Estimates for ideal, clean interfaces

Pm-3m FeRh(110) on I-42d AgAlS2(110) by estimated r2SCAN+rVV10 (remark: this method failed a lab check: work of separation) → work of separation 1.56 J/m²
beryllium(0001)/barium tungstate (001) (scheelite structure) interface by estimated r2SCAN+rVV10 (remark: this method failed a lab check: a work of adhesion's change between two substrates) → work of separation 0.52 J/m²
ThNi2(0001) on VNi3(101) by estimated r2SCAN+rVV10 → work of separation 5.34 J/m²
cerium(111)/molybdenum mononitride (10−11) (δ-MoN structure) interface by estimated r2SCAN+rVV10 (remark: this method has passed no lab check, and failed one on pairs that react) → work of separation 3.45 J/m²